Estimated by a model fitted to DFT

tetragonal Ti5Si4 (100)/hexagonal NiSb (0001) stack by estimated r²SCAN+rVV10 -> interfacial work of separation 3.9 J m-2
rhombohedral Ni3Se2 (11-20)/face-centered cubic Th (110) stack by estimated r²SCAN+rVV10 -> interfacial work of separation 4.2 J m-2
antifluorite Rh2P (100)/face-centered cubic Pt (111) stack by estimated r²SCAN+rVV10 -> interfacial work of separation 4.2 J m-2
hexagonal ScB2 (11-20)/cubic HfB12 (100) stack by estimated r²SCAN+rVV10 -> interfacial work of separation 4.7 J m-2
La(001) on LaGaO3(100) (orthorhombic perovskite structure) by estimated r²SCAN+rVV10 (remark: this method failed a lab check: a work of adhesion's change between two substrates) -> interfacial work of separation 2.2 J m-2
P-6m2 WC(10-10) on P-62m TaN(10-10) by estimated r²SCAN+rVV10 -> interfacial work of separation 4.5 J m-2
Hf (0001)–Mg-terminated MgB2 (0001) (aluminium diboride type) interface by estimated r²SCAN+rVV10 (remark: this method has passed no lab check, and failed one on pairs that react) -> interfacial work of separation 2.7 J m-2
pyrochlore Bi2Ru2O7 (110)/tetragonal GeO2 (100) stack by estimated r²SCAN+rVV10 (remark: this method failed a lab check: work of separation) -> interfacial work of separation 1.2 J m-2
P21/c ZrO2(110) on C2/m BiSe2(10-1) by estimated r²SCAN+rVV10 -> interfacial work of separation 0.7 J m-2
Pm-3m LaSn3(111) on Pm-3m CoAl(111) by estimated r²SCAN+rVV10 -> interfacial work of separation 3.2 J m-2
hexagonal Pr (0001)/inverse perovskite Ti3AlN (111) stack by estimated r²SCAN+rVV10 -> interfacial work of separation 2.6 J m-2
cubic MgAg (100)/NiAs-type RhTe (10-10) stack by estimated r²SCAN+rVV10 -> interfacial work of separation 1.5 J m-2
cubic ScNiSb (110)/tetragonal CuInSe2 (101) stack by estimated r²SCAN+rVV10 -> interfacial work of separation 1.3 J m-2
cubic ThN (100)/cubic K2Pt (110) stack by estimated r²SCAN+rVV10 (remark: this method failed a lab check: work of separation) -> interfacial work of separation 1.1 J m-2
tetragonal Cu2ZnSiTe4 (103)/hexagonal WSe2 (0001) stack by estimated r²SCAN+rVV10 -> interfacial work of separation 0.2 J m-2
Ba (110)–TaSi2 (11−21) (C40 type) interface by estimated r²SCAN+rVV10 (remark: this method has passed no lab check, and failed one on pairs that react) -> interfacial work of separation 1.9 J m-2
monoclinic Ta6S (100)/hexagonal Ti (0001) stack by estimated r²SCAN+rVV10 -> interfacial work of separation 4.1 J m-2
cubic Mg2Ge (110)/monoclinic PbTi3O7 (100) stack by estimated r²SCAN+rVV10 -> interfacial work of separation 1 J m-2
body-centered cubic Na (111)/rhombohedral MgAl2Se4 (0001) stack by estimated r²SCAN+rVV10 (remark: this method failed a lab check: work of separation) -> interfacial work of separation 0.3 J m-2
P6222 TaGe2(10-10) on Pbcn W2C(010) by estimated r²SCAN+rVV10 -> interfacial work of separation 4.2 J m-2
bcc Cr (110)/NaCl-type KI (110) stack by estimated r²SCAN+rVV10 (remark: this method failed a lab check: work of separation) -> interfacial work of separation 0.7 J m-2
cubic BaZrO3 (110)/orthorhombic CaB2O4 (001) stack by estimated r²SCAN+rVV10 -> interfacial work of separation 1 J m-2
tetragonal Ta2Si (101)/cubic Yb (111) stack by estimated r²SCAN+rVV10 -> interfacial work of separation 2.3 J m-2
rhombohedral KTbS2 (10-14)/cubic InP (100) stack by estimated r²SCAN+rVV10 -> interfacial work of separation 0.7 J m-2